These calculated values have been blurred a little, so none is exact

With approximate HSE06, we obtain for Sr on Zr's site next to interstitial H in monoclinic ZrO2 a stabilization energy of the pair in Sr_Zr(-2) + H_i(+1) → Sr_Zr–H_i(-1) of 1.14 eV.
With approximate HSE06, we obtain for the B_Ge-Bi_Ge pair in diamond-cubic Ge a binding energy (positive if they attract) (B_Ge(-1) + Bi_Ge(+1) → B_Ge–Bi_Ge(0)) of 0.35 eV.